1. Tl2Sr2O5 [Cmc21]: ML-DFT-r2SCAN high-frequency dielectric constant ε_∞ 4.94